Surrogate-model predictions for known or invented materials

ML-r2SCAN+rVV10 predicts that a F-43m boron arsenide (111)B/Ibam V6Si5 (110) stack (remark: this method failed a lab check) has an interface separation energy of 2.92 J/m^2.
ML-DFT (r2SCAN) predicts that a dilute Pd solute in Nb [Im-3m] has a heat of solution ΔH_sol from the pure element of -0.89 eV.
ML-r2SCAN+rVV10 predicts that As2Ca3Cs2Mg14P10 [Pmm2, no. 25] (remark: without LO-TO splitting) has a maximum zone-center phonon frequency (no LO-TO splitting) of 388 cm-1.
an ML model of the study of adsorption in HSE06 (starting from r2SCAN's structures) predicts that the (001) surface plane of lanarkite-type MoO5Pb2 has an adsorption energy E_ads of H2O calculated with the HSE06 hybrid functional of -0.51 eV.
ML-DFT (r2SCAN) gives YGa/gallium nitride (0001) an interface energy E_int of 0.72 J/m^2.
ML-r2SCAN with HSE06 band edges predicts that niobium-tin/germanium (110) (remark: this method failed a lab check) has an electron Schottky barrier of 0.52 eV.
ML-r2SCAN+rVV10 predicts that a cadmium (0001)/Co-ended cobalt monosilicide (111) (FeSi type) stack (remark: this method failed a lab check) has a work of interfacial separation per unit area of 1.78 J/m^2.
ML-DFT (r2SCAN) gives As5B3Mo [P3m1, no. 156] a predicted band gap E_g of 0.36 eV.
ML-r2SCAN+rVV10 predicts that IrPt2S6 [R3, no. 146] has a bulk modulus K of 70 GPa.
ML-DFT (r2SCAN) predicts that a dilute Co solute in Cu [Fm-3m] has a heat of solution ΔH_sol from the pure element of 0.53 eV.
an ML model of a dielectric-dependent hybrid+SOC predicts that the KTa0.25Sb0.75O3–potassium tantalate heterointerface grown on SrTiO3(001) (remark: this method failed a lab check) has a conduction band step from the first layer to the second layer of 0.65 eV.
ML-r2SCAN+U and HSE06 gives Al3CoDy2La2O12 [Cc, no. 9] an ε_∞ of 4.28.